Surrogate-model predictions

With ML-estimated r2SCAN, we obtain for migration of interstitial arsenic in GeO2 in P42/mnm (rutile, charge +3) a kinetic barrier to long-range diffusion of 1.87 eV.